Surrogate-model predictions

{"formula": "hexagonal GaN", "case": "nearest-neighbour configuration of one Re atom in place of a host Ga atom and one N atom in place of a host Ga atom", "xc": "ML-HSE06", "binding energy for all-neutral constituents [eV]": 1.7}
{"formula": "silicon", "case": "Pd_Si-Te_Si pair", "xc": "ML-predicted HSE06", "charge-conserving binding energy for Pd_Si(0) + Te_Si(+2) → Pd_Si–Te_Si(+2) [eV]": 0.85}
{"formula": "monoclinic HfO2", "case": "S on O's site next to interstitial Ni", "xc": "surrogate HSE06", "binding energy (attraction positive) for S_O(0) + Ni_i(0) → S_O–Ni_i(0) [eV]": 0.65}
{"formula": "β-Ga2O3", "sg": "C2/m", "case": "Cl interstitial and an extra Na atom between lattice sites side by side", "xc": "estimated HSE06", "binding energy (positive if they attract) (Cl_i(+1) + Na_i(+1) → Cl_i–Na_i(+2)) [eV]": -0.07}
{"formula": "4H-SiC", "sg": "P63mc", "case": "Ni in place of one C atom paired with a Zr atom occupying a C site", "xc": "ML-estimated HSE06", "binding energy at E_F = the valence band's top [eV]": 0.09}
{"formula": "hafnon, HfSiO4", "case": "Si on the Hf site beside Al on the Hf site", "xc": "surrogate HSE06", "binding energy (Fermi level at the conduction band's bottom) [eV]": -0.24}
{"formula": "alpha-quartz SiO2", "sg": "P3221", "case": "single O vacancy and the P_O substitutional defect on neighbouring sites", "xc": "surrogate HSE06", "binding energy (positive if they attract) (between neutral defects) [eV]": 1.14}
{"formula": "zinc-blende SiGe", "case": "complex of a single As atom replacing Ge and a single Se atom replacing Ge at nearest-neighbour separation, an ordered alloy", "xc": "ML-predicted HSE06", "complex binding energy, As_Ge(+1) + Se_Ge(0) + e⁻ → As_Ge–Se_Ge(0) [eV]": 0.3}